crystal  space group  functional  result
Ra₃Ti₃Ge₂O₁₁  No. 221  ML-r2SCAN+rVV10  estimated E_gap 1.05 eV
CuInAs₂S₆  No. 9  ML-r2SCAN  heat of formation -0.29 eV per atom